Compound & Symmetry & Method & Shear modulus [GPa] \\
\hline
BaHo2ZnO5 & Pnma, No. 62 & ML-r2SCAN & 72 \\